ML-r2SCAN predicts that the (10-11) surface of CaIr3Zr2 (space group P63/mmc) has an E_surf of 1.75 J m-2.

ML-r2SCAN+rVV10 gives the (116) face of Ag3AsSBr4 (space group I4/mmm) an E_surf of 0.27 J m-2.

ML-r2SCAN gives the (110) face of MgBi2Pd3Au6 (space group Pmn21) an E_surf of 0.77 J m-2.

ML-r2SCAN predicts that the (001) face of LiZn3Ga (space group P21/m) has an E_surf of 0.69 J m-2.

ML-r2SCAN gives the (110) face of bcc Ca an E_surf of 0.50 J m-2.

ML-r2SCAN gives the (01-12) face of HfZn3Zr3 (space group R-3m) an E_surf of 1.84 J m-2.

ML-r2SCAN predicts that the (311) face of Gd2HgS4 (space group Fd-3m) has an E_surf of 0.60 J m-2.

ML-r2SCAN predicts that the (130) face of In3AsO7 (space group Cmcm) has an E_surf of 1.14 J m-2.

ML-r2SCAN predicts that the (001) surface of Mn2Ga6P (space group P4/mmm) has an E_surf of 0.74 J m-2.

ML-r2SCAN gives the (101) face of Sr2La6Pd3Pb6 (space group C2/m) an E_surf of 0.82 J m-2.

ML-r2SCAN+rVV10 gives the (210) face of GeBr3 (space group Pnma) an E_surf of 0.10 J m-2.

ML-r2SCAN predicts that the (30-31) face of Sc2PtGe3 (space group P6/mmm) has an E_surf of 0.99 J m-2.

ML-r2SCAN gives the (0001) surface of Pt2ZrSn (space group P-62c) an E_surf of 1.48 J m-2.

ML-r2SCAN predicts that the (100) face of Au3Ga (space group Pmmn) has an E_surf of 0.75 J m-2.

ML-r2SCAN gives the (0001) face of Sc2GeTe (space group R-3m) an E_surf of 0.95 J m-2.

ML-r2SCAN+rVV10 predicts that the (011) face of AuPClF3 (space group Pnma) has an E_surf of 0.16 J m-2.